Estimates from a network trained on simulations (not simulated directly).

Task: estimate the ML-r²SCAN+rVV10 with HSE06 band edges result for Pt(111) on a LiTaO3(10−10) substrate.
Answer: Schottky barrier height for electrons 2.26 eV

Task: estimate the ML-r²SCAN+U result for MnScSnO6 (P42nm, #102).
Answer: ω_p 0.95 eV